{"compound": "HfB12(111)/PtS2(0001)", "method": "ML-r2SCAN+rVV10 with HSE06 band edges", "remark": "this method failed a lab check", "Schottky barrier height for electrons [eV]": 0.63}
{"compound": "hexagonal YSi2(11-20)/K2Se(111)", "method": "ML-r2SCAN+rVV10 with HSE06 band edges", "remark": "this method failed a lab check", "Schottky barrier height for electrons [eV]": 0.91}
{"compound": "Ti3B4(001)/Cu3AsS4(010)", "method": "ML-r2SCAN+rVV10 with HSE06 band edges", "remark": "this method failed a lab check", "Schottky barrier height for electrons [eV]": 0.39}
{"compound": "P4/mmm TiAlN2(001) [rock salt (100)] on Fddd SrN6(011)", "method": "ML-r2SCAN+rVV10 with HSE06 band edges", "remark": "this method failed a lab check", "Schottky barrier height for electrons [eV]": 0.92}